These calculated values have been blurred a little, so none is exact

HfZrO4 (Pc), C on O's site next to Ga on Hf's site, an ordered alloy
functional: approximate DFT-HSE06
transition level ε(−3/+1) measured from the VBM: 3.16 eV

baddeleyite-type hafnium(IV) oxide, pair made of aluminum at the hafnium position and lutetium at the hafnium position
functional: approximate DFT-HSE06
remark: the host may rearrange around Al_Hf–Lu_Hf(+1); a lower state of Al_Hf–Lu_Hf(+1) may be missing; the host may rearrange around Al_Hf–Lu_Hf(0)
transition level ε(0/+1) measured from the VBM: 0.96 eV